Machine-learning estimates, not calculations

According to estimated r²SCAN+rVV10, tetragonal Hf$_3$Ge$_2$(100)/rhombohedral Ni$_3$C(11-23) has a work of separation of 4.41 J/m². According to estimated r²SCAN+rVV10, orthorhombic Ir$_3$Si$_4$(100)/matlockite-type CaHBr(001) (remark: this method failed a lab check: work of separation) has a work of separation of 0.29 J/m². At the estimated r²SCAN+rVV10 level, cubic C(111)/rhombohedral AlF$_3$(0001) shows a work of separation of 0.99 J/m². At the estimated r²SCAN+rVV10 level, tetragonal Hf$_2$Ge(112)/orthorhombic GdAlO$_3$(110) (remark: this method failed a lab check: work of separation) shows a work of separation of 2.21 J/m². At the estimated r²SCAN+rVV10 level, hexagonal Pd$_2$Ge(10-10)/tetragonal CaO$_2$(001) (remark: this method failed a lab check: work of separation) shows a work of separation of 0.86 J/m². At the estimated r²SCAN+rVV10 level, body-centered cubic Na(100)/tetragonal Cs$_2$HgO$_2$(001) (remark: this method failed a lab check: work of separation) shows a work of separation of 0.55 J/m². At the estimated r²SCAN+rVV10 level, bct Pa(101)/rhombohedral SrCN$_2$(01-12) (remark: this method failed a lab check: work of separation) shows a work of separation of 1.17 J/m². At the estimated r²SCAN+rVV10 level, cubic CaO(100)/cubic FeS$_2$(100) shows a work of separation of 0.56 J/m². At the estimated r²SCAN+rVV10 level, tetragonal Sn(100)/tetragonal VNi$_3$(001) shows a work of separation of 2.96 J/m². At the estimated r²SCAN+rVV10 level, P63/mmc Ru2B3(10-12) on Pnma IrGe(011) shows a work of separation of 3.42 J/m². At the estimated r²SCAN+rVV10 level, orthorhombic Cr$_3$C$_2$(100)/cubic ZnS(110) (remark: this method failed a lab check: work of separation) shows a work of separation of 2.32 J/m². According to estimated r²SCAN+rVV10, rhombohedral Ti$_8$C$_5$(01-12)/cubic LuMg(100) has a work of separation of 2.25 J/m². According to estimated r²SCAN+rVV10, cubic CsCl(100)/monoclinic Gd$_3$BiO$_3$(100) has a work of separation of 0.79 J/m². At the estimated r²SCAN+rVV10 level, hexagonal TaS$_2$(0001)/trigonal BaMg$_2$Sb$_2$(0001) (remark: this method failed a lab check: work of separation) shows a work of separation of 0.81 J/m². At the estimated r²SCAN+rVV10 level, ε-Ni$_3$N(11-21)/cubic MgAu(110) shows a work of separation of 2.78 J/m². According to estimated r²SCAN+rVV10, NiAl(110) on Zr-terminated SrZrO$_3$(101) (remark: this method failed a lab check: a work of adhesion's change between two substrates) has a work of separation of 1.39 J/m².